These calculated values have been blurred a little, so none is exact

Calculations on carbon replacing a nitrogen atom paired with a missing aluminum atom in wurtzite AlN with approximate HSE06 (remark: C_N–v_Al(+3) can rearrange into a lower defect; C_N–v_Al(+3) may not be converged; C_N–v_Al(+2) can rearrange into a lower defect; C_N–v_Al(+2) may not be converged; C_N–v_Al can rearrange into a lower defect) yield a thermodynamic +3/+2 level above the valence band of 0.77 eV.
Calculations on a complex of a Ba atom occupying a Hf site and a Cu atom at an interstitial site in monoclinic HfO2 (P21/c) with approximate HSE06 yield a ε(-1/-3) referenced to the valence band edge of 4.88 eV.
With approximate HSE06, we obtain for a complex of aluminum substituting for indium and magnesium on the indium site in bixbyite In2O3 (Ia-3) (remark: the host may rearrange around Al_In–Mg_In(+1)) a charge transition level (+1/0) below the conduction band minimum of 2.93 eV.
With approximate HSE06, we obtain for the first-neighbour pair formed by a single H interstitial and S on the N sublattice in cubic BN a binding energy (positive if they attract) (S_N(+1) + H_i(-1) → S_N–H_i(0)) of 1.29 eV.